ML-r²SCAN predicts that the amorphous SiO₂/HfO₂ interface modified by an oxide layer of 75 at.% Ho and 25 at.% Ta on a cation basis (remark: a learned potential made the glass; this method failed a lab check; the HfO2 is largely crystalline) has a threshold shift of -0.235 V.

ML-r²SCAN gives amorphous SiO2/HfO2 with an oxide layer of 50% Gd and 50% Ho (remark: a learned potential made the glass; this method failed a lab check; the HfO2 is largely crystalline) a threshold shift of -0.389 V.

ML-r²SCAN predicts that amorphous SiO2/HfO2 with an oxide layer of 50% Sr and 50% Y (remark: a learned potential made the glass; this method failed a lab check; the HfO2 is largely crystalline) has a threshold shift of -0.839 V.

ML-r²SCAN predicts that the amorphous SiO₂/HfO₂ interface modified by an oxide layer of 50 at.% C and 50 at.% Tc on a cation basis (remark: a learned potential made the glass; this method failed a lab check; the HfO2 is largely crystalline) has a threshold shift of -0.365 V.

ML-r²SCAN gives the amorphous SiO₂/HfO₂ interface modified by an oxide layer of 75 at.% Be and 25 at.% Ti on a cation basis (remark: a learned potential made the glass; this method failed a lab check; the HfO2 is largely crystalline) a threshold shift of 0.117 V.

ML-r²SCAN gives amorphous SiO2/HfO2 with an oxide layer of Th (remark: a learned potential made the glass; this method failed a lab check; the HfO2 is largely crystalline) a threshold shift of -0.413 V.

ML-r²SCAN predicts that the amorphous SiO₂/HfO₂ interface modified by an oxide layer of 75 at.% Ba and 25 at.% Mo on a cation basis (remark: a learned potential made the glass; this method failed a lab check; the HfO2 is largely crystalline) has a threshold shift of -1.148 V.

ML-r²SCAN predicts that amorphous SiO2/HfO2 with an oxide layer of 75% Ta and 25% Ca (remark: a learned potential made the glass; this method failed a lab check; the HfO2 is largely crystalline) has a threshold shift of -0.316 V.

ML-r²SCAN gives amorphous SiO2/HfO2 with an oxide layer of 50% Al and 50% V (remark: a learned potential made the glass; this method failed a lab check; the HfO2 is largely crystalline) a threshold shift of 0.029 V.

ML-r²SCAN gives the amorphous SiO₂/HfO₂ interface modified by an oxide layer of 75 at.% Sm and 25 at.% Tm on a cation basis (remark: a learned potential made the glass; this method failed a lab check; the HfO2 is largely crystalline) a threshold shift of -0.435 V.

ML-r²SCAN predicts that the amorphous SiO₂/HfO₂ interface modified by an oxide layer of 50 at.% Th and 50 at.% V on a cation basis (remark: a learned potential made the glass; this method failed a lab check; the HfO2 is largely crystalline) has a threshold shift of -0.266 V.

ML-r²SCAN gives amorphous SiO2/HfO2 with an oxide layer of 50% Mg and 50% Cs, at 10.9×10¹⁴ cations/cm² (remark: a learned potential made the glass; this method failed a lab check; the HfO2 is largely crystalline) a threshold shift of -1.345 V.

ML-r²SCAN predicts that the amorphous SiO₂/HfO₂ interface modified by an oxide layer of 75 at.% Ta and 25 at.% Tm on a cation basis (remark: a learned potential made the glass; this method failed a lab check; the HfO2 is largely crystalline) has a threshold shift of -0.092 V.

ML-r²SCAN gives amorphous SiO2/HfO2 with an oxide layer of 75% Cs and 25% Lu (remark: a learned potential made the glass; this method failed a lab check; the HfO2 is largely crystalline) a threshold shift of -1.739 V.

ML-r²SCAN predicts that the amorphous SiO₂/HfO₂ interface modified by an oxide layer of 50 at.% Ga and 50 at.% Ra on a cation basis (remark: a learned potential made the glass; this method failed a lab check; the HfO2 is largely crystalline) has a threshold shift of -0.662 V.

ML-r²SCAN predicts that the amorphous SiO₂/HfO₂ interface modified by an oxide layer of 75 at.% B and 25 at.% Dy on a cation basis (remark: a learned potential made the glass; this method failed a lab check; the HfO2 is largely crystalline) has a threshold shift of -0.230 V.

ML-r²SCAN gives amorphous SiO2/HfO2 with an oxide layer of 50% Dy and 50% Ti (remark: a learned potential made the glass; this method failed a lab check; the HfO2 is largely crystalline) a threshold shift of -0.193 V.

ML-r²SCAN predicts that amorphous SiO2/HfO2 with an oxide layer of 50% Sr and 50% Zr (remark: a learned potential made the glass; this method failed a lab check; the HfO2 is largely crystalline) has a threshold shift of -0.695 V.

ML-r²SCAN gives the amorphous SiO₂/HfO₂ interface modified by an oxide layer of 50 at.% La and 50 at.% Ta on a cation basis (remark: a learned potential made the glass; this method failed a lab check; the HfO2 is largely crystalline) a threshold shift of -0.363 V.

ML-r²SCAN gives the amorphous SiO₂/HfO₂ interface modified by an oxide layer of 75 at.% Li and 25 at.% B on a cation basis (remark: a learned potential made the glass; this method failed a lab check; the HfO2 is largely crystalline) a threshold shift of -0.806 V.

ML-r²SCAN predicts that the amorphous SiO₂/HfO₂ interface modified by an oxide layer of 50 at.% Lu and 50 at.% V on a cation basis (remark: a learned potential made the glass; this method failed a lab check; the HfO2 is largely crystalline) has a threshold shift of -0.120 V.

ML-r²SCAN predicts that the amorphous SiO₂/HfO₂ interface modified by an oxide layer of 50 at.% Ce and 50 at.% U on a cation basis (remark: a learned potential made the glass; this method failed a lab check; the HfO2 is largely crystalline) has a threshold shift of -0.389 V.

ML-r²SCAN gives the a-SiO₂/a-HfO₂ heterostructure with a ternary oxide interlayer of 50 cation% Ce and 50 cation% Gd at a cation sheet density of 3.6×10¹⁴ cm⁻² (remark: a learned potential made the glass; this method failed a lab check; the HfO2 is largely crystalline) a threshold shift of -0.475 V.

ML-r²SCAN predicts that the amorphous SiO₂/HfO₂ interface modified by an oxide layer of 75 at.% Nb and 25 at.% Tm on a cation basis (remark: a learned potential made the glass; this method failed a lab check; the HfO2 is largely crystalline) has a threshold shift of -0.108 V.